Approximate values from a learned model for known or invented materials (not simulated directly)

Ti5Ir6Zn [Immm]
functional: ML-DFT (r2SCAN)
reflectance (λ = 633 nm): 55.0 %

LaThNiCuSi2 [P3m1]
functional: ML-DFT (r2SCAN)
reflectance (λ = 633 nm): 45.5 %

MgCuSi [P21/c]
functional: ML-DFT (r2SCAN)
reflectance (λ = 633 nm): 54.6 %

In8Cu2AsPt10 [P-3m1]
functional: ML-DFT (r2SCAN)
reflectance (λ = 633 nm): 59.4 %